{"compound": "Ga3InMn3Mg12Se20", "space_group": "#5", "method": "ML-HSE06, on the structure from r2SCAN+rVV10", "electronic permittivity": 5.2}
{"compound": "SiAt2I2", "space_group": "C2/c", "method": "ML-DFT-r2SCAN", "electronic permittivity by r2SCAN": 4.5}
{"compound": "Mg2UAgS5", "space_group": "Pmmn", "method": "ML-DFT-r2SCAN", "electronic permittivity": 7.0}
{"compound": "Zn3Ba2Se5", "space_group": "#36", "method": "ML-DFT-r2SCAN", "electronic permittivity": 6.0}
{"compound": "Ru2Ca4Sr8O17", "space_group": "#13", "method": "ML-DFT-r2SCAN", "electronic permittivity": 4.2}
{"compound": "NaCa10LaAs2S9", "space_group": "Pna21", "method": "ML-DFT-r2SCAN", "electronic permittivity": 5.6}
{"compound": "RuO5Se", "space_group": "#15", "method": "ML-DFT-HSE06", "electronic permittivity": 8}
{"compound": "CoK6Se4", "space_group": "#186", "method": "ML-DFT-HSE06", "electronic permittivity": 3.6}